Estimates, from a fitted model

Columns: ML-estimated band gap [electronvolts]; ML-estimated enthalpy of formation from the elements [eV per atom]; ML-estimated volume per atom [Å³]; ML-estimated bulk modulus [gigapascals]; ML-estimated highest phonon frequency ω_max [meV]
CaTe0.7Se0.3: 3.6 -2.01 30.2 44 25.0
ZnGe0.96Sn0.04P2: 2.0 -0.27 20.2 79 49.3
InHg4As4.4Br1.6: 1.3 -0.22 27.4 32 32.4
FeNiO3.6RhS0.4: 1.3 -1.26 10.99 150 84.7
Mn1 S4 Sn1 Sr1: 2.0 -1.22 24.9 40 45.8
EuBr2: 3.5 -2.38 31.8 29 18.1
As1 Si2: 1.0 -0.12 20.5 55 60.8
Bi3 La1 S6: 0.9 -0.82 25.2 49 36.5
Cu6 Hf1 O8: 1.5 -1.30 12.24 140 83.5
K1 S1 Tl1: 1.9 -0.82 30.7 17 28.2
ordered Rb0.5K0.5Br: 6.9 -2.03 38.7 14 14.3
BaSr1.9Ca0.1Sb2: 1.4 -1.17 40.3 29 19.2
BaZr0.97Fe0.03O3: 3.8 -3.64 14.58 160 71.2
CaAu0.06Mn0.94Ge: 0.56 -0.53 21.6 59 32.1
Co1 K1 O7 P2: 2.9 -2.31 12.88 53 150
AlAs0.75P0.25: 2.1 -0.65 22.1 78 52.1
Cl1 Sb1 Se1: 2.0 -0.56 26.8 26 32.4
Ba4InAgN0.06O5.94: 2.9 -2.37 18.37 90 73.1
Ca0.8Er0.2MnO3: 1.5 -2.67 10.58 190 88.4
Br6 Cs2 Fe1 Li1: 1.8 -1.55 31.5 17 31.7
Ag1 S3 Tl1 Y1: 2.0 -1.17 23.4 45 36.9
Hg1 O6 Pt3: 1.0 -0.62 12.01 220 85.6
KBeBi (F-43m): 0.49 -0.21 29.1 28 65.4
Mn0.65Sn0.35Se (Fm-3m): 1.2 -0.64 23.2 44 23.3